{"compound": "BaTi4O9", "space_group": "Pmmn", "method": "ML-r²SCAN", "formation energy E_f calculated with spin–orbit coupling (SOC) [eV/atom]": -3.37}
{"compound": "KYMgCdSe2S2", "space_group": "R3m, rhombohedral", "method": "ML-r2SCAN shifted to the HSE06 gap", "refractive index at 589 nm": 2.36}